Machine-learning estimates, not calculations

When S migration by the vacancy mechanism in SiC (P63mc) (4H, on C's site, paired with a vacancy of C, charge -1) is calculated with ML-estimated r2SCAN, the migration barrier is 3.46 eV.

When Ag on Hf's site next to C on O's site in HfO2 (Pca21) is calculated with ML-HSE06 (remark: shallow levels aren't counted), the transition level above valence band (-3/-5) is 3.98 eV.